Surrogate-model predictions

| formula | theory | remark | work of separation [J/m²] |
|---|---|---|---|
| IrSi(011) on top of Sr3SnO(100) | surrogate r2SCAN+rVV10 | - | 2.22 |
| Ru(0001) on top of InPS4(100) | surrogate r2SCAN+rVV10 | this method failed a lab check: work of separation | 1.94 |
| Nb4O5(100) on top of NaErS2(10-14) | surrogate r2SCAN+rVV10 | this method failed a lab check: work of separation | 1.61 |
| ScTaO4(110) on top of Tm2O3(110) | surrogate r2SCAN+rVV10 | - | 2.39 |
| C40-structured TaSi2(10−11)/Ti(0001) interface | surrogate r2SCAN+rVV10 | this method has passed no lab check, and failed one on pairs that react | 4.3 |
| V8N(110) on top of Mo2N(001) | surrogate r2SCAN+rVV10 | - | 5.16 |
| Fm-3m CdO(100) on Fm-3m PbTe(100) | surrogate r2SCAN+rVV10 | - | 0.72 |
| ZrGeO4(112) on top of Li2Te(110) | surrogate r2SCAN+rVV10 | - | 0.97 |